# Neural-network predictions for materials that may not exist (not calculations)

With ML-r2SCAN meta-GGA, we obtain for CdZn4S5 (R3m) a high-frequency dielectric constant ε∞ (r2SCAN) of 5.46.
With ML-r2SCAN with HSE06 band edges, we obtain for LaB6/GaN(10-10) (remark: this method failed a lab check) a ΦBn of 0.83 eV.
With ML-r2SCAN meta-GGA, we obtain for the (112) surface plane of tetragonal Pt9In2Bi (No. 123) a workfunction of 4.83 eV.
Calculations on the KxAg1−xTaO3 (x = 0.5)–AgNbO3 heterointerface (substrate: NaTa0.25Sb0.75O3(001)) with an ML model of a dielectric-dependent hybrid+SOC (remark: this method failed a lab check) yield a VBO (first layer − the second layer) of -0.66 eV.